# Learned estimates of DFT results for materials that may not exist (not first-principles results)

Q: What does ML-DFT-r2SCAN give for the (001) facet of Al2TeO6 (Pnnm, #58) (from the bulk band edges)?
A: The ionization potential is 8.06 eV.

Q: What does ML-DFT-HSE06 give for the (001) facet of Sr(NS3)2·2H2O (P21/c, #14) (from the bulk band edges)?
A: The ionization potential is 6.71 eV.

Q: What does ML-DFT-HSE06 give for the (101) surface of Ca2SiO4 (C2/c) (from the bulk band edges)?
A: The ionization potential is 6.19 eV.

Task: estimate the ML-r2SCAN+rVV10 result for the (10-11) facet of SrZnTeSe (R3m, #160) (from the bulk band edges).
Answer: ionization potential 4.93 eV

Task: estimate the ML-DFT-HSE06 result for the (10-12) surface of KTaO2 (P63/mmc) (from the bulk band edges).
Answer: ionization potential 2.84 eV

Q: What does ML-DFT-HSE06 give for the (110) facet of CsP5 (Pmc21, #26) (from the bulk band edges)?
A: The ionization potential is 4.24 eV.

Task: estimate the ML-r2SCAN+U result for the (102) facet of Ca2Mn3GaAuF16 (P21212, #18) (from the bulk band edges).
Answer: ionization potential 6.76 eV

Q: What does ML-DFT-r2SCAN give for the (11-1) facet of C12H10N2S2Sn (P-1, #2) (from the bulk band edges)?
A: The ionization potential is 5.56 eV.

Task: estimate the ML-DFT-r2SCAN result for the (130) facet of BaCuNdSeS2 (Cmcm, #63) (from the bulk band edges) (remark: 4f levels left out).
Answer: ionization potential 4.08 eV

Q: What does ML-r2SCAN+U+rVV10 give for the (010) facet of Bi2CoO3(CrO4) (Pbcm, #57) (from the bulk band edges)?
A: The ionization potential is 5.91 eV.

Task: estimate the ML-DFT-HSE06 result for the (001) facet of InSbS3 (Pnma, #62) (from the bulk band edges).
Answer: ionization potential 6.48 eV

Task: estimate the ML-r2SCAN+U+rVV10 result for the (10-17) facet of AlCl3 (R-3, #148) (from the bulk band edges).
Answer: ionization potential 8.95 eV

Task: estimate the ML-DFT-r2SCAN result for the (112) facet of Cs2CrO4 (Pnma, #62) (from the bulk band edges).
Answer: ionization potential 6.55 eV

Task: estimate the ML-DFT-HSE06 result for the (11-20) surface of Li4AuI5 (R3m) (from the bulk band edges).
Answer: ionization potential 5.98 eV

Q: What does ML-DFT-r2SCAN give for the (012) facet of Cs7Rb14CdAs8P (P21, #4) (from the bulk band edges)?
A: The ionization potential is 1.75 eV.

Q: What does ML-DFT-r2SCAN give for the (101) facet of BaMoO4 (I41/amd, #141) (from the bulk band edges)?
A: The ionization potential is 5.86 eV.

Task: estimate the ML-DFT-r2SCAN result for the (0001) facet of SrGeTeO6 (P312, #149) (from the bulk band edges).
Answer: ionization potential 4.75 eV

Q: What does ML-DFT-HSE06 give for the (10-1) surface of PtO2 (P21/c) (from the bulk band edges)?
A: The ionization potential is 7.99 eV.

Q: What does ML-DFT-HSE06 give for the (001) facet of Ca2Mn(PO4)2 (P21/c, #14) (from the bulk band edges)?
A: The ionization potential is 6.73 eV.

Task: estimate the ML-DFT-r2SCAN result for the (210) surface of SrAgSb (Pnma) (from the bulk band edges).
Answer: ionization potential 3.51 eV

Task: estimate the ML-DFT-r2SCAN result for the (010) facet of Cu2BeSiSe4 (Pmn21, #31) (from the bulk band edges).
Answer: ionization potential 4.79 eV

Task: estimate the ML-DFT-HSE06 result for the (001) facet of Ba2NiSi2O7 (P-421m, #113) (from the bulk band edges).
Answer: ionization potential 3.26 eV

Task: estimate the ML-DFT-r2SCAN result for the (010) facet of wurtzite-stannite Cu2CdGeSe4 (from the bulk band edges).
Answer: ionization potential 4.98 eV

Q: What does ML-DFT-HSE06 give for the (010) facet of Ag2HfO3 (Cm, #8) (from the bulk band edges)?
A: The ionization potential is 6.24 eV.